Within ML-r2SCAN, HfC on top of GaP(110) is found to have an interfacial energy per unit area (γ_int) of 0.72 J m-2.